# Learned estimates of DFT results for known or invented materials (not simulated directly)

When Li2AgCl3 (space group Cc) is calculated with ML-r2SCAN+rVV10, the hole mass is 4 mₑ. We ran ML-r2SCAN+rVV10 on PH4ZrF5·H2O (space group P21/c) and found that its hole mass is 11 mₑ. We ran ML-r2SCAN meta-GGA on RbTmP4O12·6H2O (space group C2/c) and found that its hole mass is 20 mₑ. We ran ML-r2SCAN meta-GGA on Ta2HgBa3O9 (space group P21/m) and found that its hole mass is 1.5 mₑ. When ordered Ga2Te1.5S1.5 (space group Pnma) is calculated with ML-r2SCAN meta-GGA, the hole mass is 1.2 mₑ. We ran ML-r2SCAN meta-GGA on BeF2 (space group Pa-3) and found that its hole mass is 7 mₑ. When Cd2Ca5SrO8 (space group P-43n) is calculated with ML-r2SCAN+U, the hole mass is 1.5 mₑ. We ran ML-r2SCAN+rVV10 on NdAl3Br12 (space group P3121) and found that its hole mass is 14 mₑ. We ran ML-r2SCAN meta-GGA on Na5TaO5 (space group C2/c) and found that its hole mass is 11 mₑ. We ran ML-r2SCAN meta-GGA on CsFeMoO5 (space group P3121) and found that its hole mass is 14 mₑ. We ran ML-r2SCAN meta-GGA on Mg2B2SiO7 (space group P-421m) and found that its hole mass is 5 mₑ. When BiNaTeS (space group R3m) is calculated with ML-r2SCAN meta-GGA, the hole mass is 1.0 mₑ. We ran ML-r2SCAN meta-GGA on AlGaAg2O4 (space group C2/m) and found that its hole mass is 1.5 mₑ. When MoMn2Rb9I11Cl6 (space group Cmc21) is calculated with ML-r2SCAN+U+rVV10, the hole mass is 8 mₑ. When Li6Ba3Ge6Se16O3 (space group P21) is calculated with ML-r2SCAN+rVV10, the hole mass is 3.0 mₑ. We ran ML-r2SCAN+rVV10 on CoRb2PS4 (space group Pbcm) and found that its hole mass is 7 mₑ.